Formula & Space group & Case & Theory & Remark & Result \\
\hline
(1-11)-oriented ZnV6O surface & P-1, #2 & - & ML-r2SCAN meta-GGA & - & work function 4.20 eV \\
Cs2GeF6 & R-3m, #166 & - & ML-r2SCAN meta-GGA & - & formation energy -3.03 eV/atom \\
Cd2CaK3F9 & P-3m1, #164 & - & ML-r2SCAN meta-GGA & - & formation energy -3.03 eV/atom \\
Hf2AmO6 & Fdd2, #43 & - & ML-r²SCAN+U & - & formation energy -3.57 eV/atom \\
GaAs1−xSbx (x = 0.625)/GaSb heterojunction, strained to In0.25Ga0.75Sb (001) & - & - & ML-HSE06 with spin–orbit coupling & this method failed a lab check & electron barrier from the first layer into the second 0.37 eV \\
amorphous zinc hafnium oxide (Zn0.87Hf0.13O1.13) & - & - & ML-r²SCAN+rVV10 & a learned potential made the glass & formation energy -1.93 eV/atom \\
a-Se-Ge-As (34 at.% Ge and 9 at.% As, balance Se) & - & - & an ML model of a learned potential & - & density 4.33 g/cm³ \\
orthorhombic TiSi(110) contact to orthorhombic Ag2O3(010), lattice match 2 & - & - & ML-r²SCAN+rVV10 with HSE06 band edges & this method failed a lab check & electron barrier 0.22 eV \\
C15 ZrW2(111) contact to cubic RbBr(100) & - & - & ML-r²SCAN+rVV10 with HSE06 band edges & this method failed a lab check & electron barrier 1.14 eV \\
amorphous magnesium gallium lanthanum oxide (Mg0.47Ga0.26La0.27O1.265) & - & - & ML-HSE06 hybrid DFT & a learned potential made the glass & estimated gap with tail states 4.61 eV \\
Sn2Ge3Se6 & Pmna & (001) surface & ML-r²SCAN+rVV10 & - & surface energy 0.21 J/m2 \\
rhombohedral Ti5Al2C3(0001) contact to hexagonal Li3As(0001) & - & - & ML-r²SCAN+rVV10 with HSE06 band edges & this method failed a lab check & electron barrier -0.34 eV \\
(100)-oriented ordered Ca3Al0.5Ga3.5Co2 surface & P213, #198 & - & ML-r2SCAN meta-GGA & - & work function 3.23 eV \\
3C-SiC with an a-Ti0.6Ca0.4O1.6 overlayer & - & - & ML-r²SCAN with hybrid band edges & a learned potential made the glass; this method failed a lab check & electron barrier 1.71 eV \\
1L-BiOCl/Co(10-10) & - & - & ML-r²SCAN+rVV10 with HSE06 band edges & this method failed a lab check & electron barrier -0.36 eV \\
a-SiSrLaON (27.2 at.% Si, 8.5 at.% Sr, 4.9 at.% La, 38 at.% O and 21.4 at.% N) & - & - & ML-r2SCAN meta-GGA & a learned potential made the glass & formation energy -2.41 eV/atom \\